Machine-learning estimates, not calculations

Formula, Case, Theory, Migration barrier [eV]
rutile SnO2, "migration of the N interstitial, q=+2", ML-predicted r2SCAN meta-GGA, 1.14
4H-SiC, "Mo–vacancy pair moving on the Si sublattice, q=-2", estimated r2SCAN meta-GGA, 3.73